Mg2 Mo1 Nb3 O13 Tl1 [No. 4] by ML-r2SCAN => hole mass 5.5 m_0
C₂₂H₂₀F₁₂HgN₄Au₂ [No. 2] by ML-r2SCAN+rVV10 => hole mass 7.0 m_0
Ge2 O5 Sr1 [No. 2] by ML-r2SCAN+rVV10, averaged at 300 K => avg. mh* 3.5 m_0
C₁₀H₁₈N₂O₇ [No. 7] by ML-r2SCAN+rVV10 => hole mass 10.2 m_0
Cs1 Ge1 H9 Rb2 Te2 [No. 160] by ML-r2SCAN => hole mass 1.34 m_0
MnFe3In3GaO12 [P63/mmc] by ML-r2SCAN+U => hole mass 6.1 m_0
Cr1 Cs1 F6 Ga1 [No. 5] by ML-r2SCAN+U => hole mass 40 m_0
Li4 Mn3 Na12 O16 Os1 [No. 114] by ML-r2SCAN+U => hole mass 18.0 m_0
LiLaTe2 [R-3m] by ML-r2SCAN => hole mass 0.80 m_0
O28 Pt4 Sr3 Ti4 Zn3 [No. 149] by ML-r2SCAN => hole mass 7.5 m_0
H1 La2 O2 P1 [No. 44] by ML-r2SCAN => hole mass 0.88 m_0
Br2 Cl4 Fr2 Mn1 [No. 139] by ML-r2SCAN+U+rVV10 => hole mass 1.89 m_0
As1 F3 Ge7 H16 O3 S1 [No. 2] by ML-r2SCAN+rVV10 => hole mass 3.7 m_0
Br8 Fr1 Ga2 K1 [No. 2] by ML-r2SCAN+U+rVV10 => hole mass 5.3 m_0
Cl5 Co4 O3 [No. 8] by ML-r2SCAN+U => hole mass 4.4 m_0
Mg(VO)2(PO4)2 [C2] by ML-r2SCAN+U+rVV10 => hole mass 8.0 m_0
Cs1 F1 Pb1 Te1 [No. 187] by ML-r2SCAN => hole mass 0.63 m_0
F6 In1 Nb1 [No. 166] by ML-r2SCAN => hole mass 1.49 m_0
Br24 K3 La1 Rb1 U3 [No. 166] by ML-r2SCAN+U => hole mass 7.5 m_0
Mg4O3Se [P2/c] by ML-r2SCAN+rVV10 => hole mass 1.28 m_0
Ag23 F8 K1 S8 [No. 1] by ML-r2SCAN => hole mass 1.61 m_0
C1 Ga1 N1 Si1 [No. 7] by ML-r2SCAN, averaged at 300 K, over all directions => avg. mh* 0.92 m_0
Ag5 Te4 Y1 [No. 71] by ML-r2SCAN+rVV10 => hole mass 0.299 m_0
Nb2 Nd3 O17 Sc5 [No. 230] by ML-r2SCAN => hole mass 2.38 m_0